Estimates for ideal, clean interfaces

Task: estimate the ML-r2SCAN+rVV10 result for Fm-3m Ca(110) on C2/m Hf2Te(001).
Answer: interface separation energy 1.1 J/m²

Q: What does ML-r2SCAN+rVV10 give for ZrRh3 (100) [Pm-3m] grown on Co2FeSi (100) [Fm-3m]?
A: The interface separation energy is 6.25 J/m².

Task: estimate the ML-r2SCAN+rVV10 result for MoN (10-10) [P6_3mc] grown on SrPd2 (100) [Fd-3m].
Answer: interface separation energy 2.57 J/m²

Task: estimate the ML-r2SCAN+rVV10 result for NiAl (110) [Pm-3m] grown on Ti3AlC (110) [Pm-3m].
Answer: interface separation energy 3.91 J/m²